crystal; space group; system; theory; defect formation energy E_form of a closely spaced antisite pair [eV]
tetragonal lithium strontium germanate (Li2SrGeO4); I-42m, tetragonal; (Li_Sr + Sr_Li) defect complex, charge: 0; ML-r²SCAN; 2.59